Output of a DFT surrogate for real and hypothetical materials (not first-principles results):

Pt(001) on ZnO(10−10) (wurtzite structure)
functional: ML-r2SCAN+rVV10 with HSE06 band edges
Schottky barrier height for electrons: 0.66 eV